Machine-learning estimates, not calculations

monoclinic HfO2 in P21/c, Ag on Hf's site next to interstitial Cr by ML-estimated HSE06 hybrid DFT -> pairing energy (energy cost of separating the pair) for (Ag_{Hf}-Crᵢ) (q = -1) formed from Ag_{Hf} (q = -3) + Crᵢ (q = +2) 2.51 eV
4H-SiC in P63mc, S on C's site next to interstitial Cr by estimated HSE06 hybrid DFT (remark: shallow levels aren't counted) -> (2+/+) CTL above the VBM 1.79 eV